Machine-learning estimates, not calculations

Formula; Functional; Remark; Work of separation [J/m²]
cubic TiC(100)/antifluorite K2S(111); ML-r2SCAN+rVV10; this method failed a lab check: work of separation; 0.31
cubic LuPd(110)/rhombohedral KLaTe2(01-12); ML-r2SCAN+rVV10; this method failed a lab check: work of separation; 0.93
cubic ZrRu(100)/rhombohedral BaTiF6(11-20); ML-r2SCAN+rVV10; this method failed a lab check: work of separation; 1.61
R-3m Bi(0001) on P6/mmm MgB2(10-11); ML-r2SCAN+rVV10; -; 0.75
FeB-type TiB(210)/hexagonal MoS2(0001); ML-r2SCAN+rVV10; this method failed a lab check: work of separation; 1.04
R-3m PdCoO2(0001) on Im-3m Cs(110); ML-r2SCAN+rVV10; -; 2.35
I4/mmm NbPd3(112) on P4/mbm Hf3Ge2(110); ML-r2SCAN+rVV10; -; 4.08
P63/m Nb3S4(10-10) on P-3m1 La2O3(0001); ML-r2SCAN+rVV10; this method failed a lab check: work of separation; 1.31